Estimates for ideal, clean interfaces

Sr2PdO3(001) with a ZrTe5(010) overlayer was studied in ML-estimated r2SCAN+rVV10 (remark: this method failed a lab check: work of separation), where its work of separation equals 0.37 J/m².

tetragonal MoO2(001) with an AuSn(10-10) overlayer was studied in ML-estimated r2SCAN+rVV10, where its work of separation equals 1.08 J/m².

V2AlC(0001) with a HoTl(111) overlayer was studied in ML-estimated r2SCAN+rVV10, where its work of separation equals 3.06 J/m².

Within ML-estimated r2SCAN+rVV10, AgIn5Se8(001) with a LaCuO2(01-12) overlayer is found to have a work of separation of 0.53 J/m².

Within ML-estimated r2SCAN+rVV10, P63/mmc Nb4AlC3(0001) on Pnma Ru2Si(100) is found to have a work of separation of 5.22 J/m².

Within ML-estimated r2SCAN+rVV10, Y5Si3(10-10) with a CoSn2(100) overlayer is found to have a work of separation of 2.48 J/m².

HgCdO2(11-1) with a ScAlCO(01-12) overlayer was studied in ML-estimated r2SCAN+rVV10, where its work of separation equals 1.74 J/m².

ZrN(100) with a PtGe2(101) overlayer was studied in ML-estimated r2SCAN+rVV10, where its work of separation equals 2.19 J/m².

Within ML-estimated r2SCAN+rVV10, Ge(110) with an YCuO2(11-20) overlayer is found to have a work of separation of 1.04 J/m².

VB2(10-12) with a Sc2C(0001) overlayer was studied in ML-estimated r2SCAN+rVV10, where its work of separation equals 3.38 J/m².

Ag3Sn(100) with a WTe2(001) overlayer was studied in ML-estimated r2SCAN+rVV10, where its work of separation equals 0.58 J/m².

Within ML-estimated r2SCAN+rVV10, LiO(10-12) with a cubic TaN(100) overlayer (remark: this method failed a lab check: work of separation) is found to have a work of separation of 6.72 J/m².

Within ML-estimated r2SCAN+rVV10, Ca3WO6(010) with a SnO2(100) overlayer is found to have a work of separation of 2.14 J/m².

Within ML-estimated r2SCAN+rVV10, Pnma IrGe(101) on I4/mmm ZrH2(101) is found to have a work of separation of 2.6 J/m².

Within ML-estimated r2SCAN+rVV10, Sb(0001) bonded to RuSi(110) (remark: this method has passed no lab check, and failed one on pairs that react) is found to have a work of separation of 1.12 J/m².

Within ML-estimated r2SCAN+rVV10, Nb3Au(100) with a NbGa3(101) overlayer is found to have a work of separation of 3.76 J/m².